Every entry in this file is a machine-learned estimate of what the listed functional would return, not a calculated or measured result. Some random noise has been added.

The interfacial segregation energy (energy at the preferred interface site, taking the semiconductor interior as zero) that ML-predicted r2SCAN assigns to a substitutional Ge atom at the junction of WC and Si(001) (remark: an idealized interface) is -0.1 eV.
Using ML-predicted r2SCAN, we find that the energy of segregation (dopant at the optimal interface site minus dopant in the semiconductor) for a single S interstitial sitting between the Au (fcc) film and the Si(111) surface (remark: an idealized interface) is -2.00 eV.
For the Ru interstitial at the plane of contact between LaOs2 and Si(111) (remark: an idealized interface), we find the ML-predicted r2SCAN energy of segregation (dopant at the optimal interface site minus dopant in the semiconductor) to be -2.35 eV.
The table lists the ML-predicted r2SCAN segregation energy per dopant atom for the As-on-Si substitution at an interface site in the YGe/Si(111) stack (remark: an idealized interface) as about -1.41 eV.
Within ML-predicted r2SCAN, the dopant segregation energy for substitutional Sn at the Zr5Ge3/Ge(111) interface (remark: an idealized interface) comes to -0.1 eV.
For the Cl_i defect at an interface site in the NiSi/Ge(111) stack (remark: an idealized interface), ML-predicted r2SCAN gives the interfacial segregation energy as about -2.9 eV.
Turning to a substitutional Sn atom at the interface between Pt2Sn3 and Si(110) (remark: an idealized interface), the ML-predicted r2SCAN segregation energy amounts to -0.60 eV.
For an interstitial Li atom at the boundary between Si(110) and a film of Ru (remark: an idealized interface), the ML-predicted r2SCAN segregation energy (dopant energy at the best interface site minus that inside the semiconductor) is -0.1 eV.
For C occupying one Si site at the interface of Si3Ge(001) with an overlayer of amorphous Sc2O3 (remark: an idealized interface; a learned potential made the glass), we find the ML-predicted r2SCAN interfacial segregation energy (energy at the preferred interface site, taking the semiconductor interior as zero) to be about -1.61 eV.
The ML-predicted r2SCAN number for the segregation energy (energy change on moving the dopant from inside the semiconductor to its most stable interface site) of the Al interstitial at the boundary between Si(110) and a film of Sr5Ge3 (remark: an idealized interface) is -2.6 eV.
The table lists the ML-predicted r2SCAN interface segregation energy (lowest-energy interface site minus semiconductor bulk site) for an interface between amorphous TiO2 and Si(001) containing the Be-on-Si substitution (remark: an idealized interface; a learned potential made the glass) as -0.5 eV.
The ML-predicted r2SCAN value of the best-site segregation energy for the Sb-on-Si substitution at the interface that Si(111) forms with RhSn (relaxed from COD 1538742) (remark: an idealized interface) is about -0.80 eV.
Here the best-site segregation energy (interface minus semiconductor interior) for an interface between Ru and Si(110) containing Al at a site normally held by Si (remark: an idealized interface) is given by ML-predicted r2SCAN as -1.22 eV.
Checked the ML-predicted r2SCAN segregation energy (minimum dopant energy over interface sites minus its energy within the semiconductor) for a substitutional Sb atom at the SiGe(001) face beneath a layer of Sr (remark: an idealized interface) and got -2.5 eV.
